Estimates, from a fitted model

Columns: ML-estimated shear modulus μ [GPa]; ML-estimated bulk modulus [GPa]; ML-estimated formation enthalpy [eV/atom]
NiFeSi₂O₆ (C2/c) is 63 130 -2.4
EuP₃Ir₅ is 77 210 -0.71
Eu₂₃Dy₆ is 10 13 -0.07
V2O is 100 220 -1.5
Cu2CrSn is 32 100 0.00
Fe₂InZr₃ is 50 120 -0.29
antimony(V) fluoride is 14 14 -2.3
SnCl4 (P21/c) is 4.3 7.6 -1.1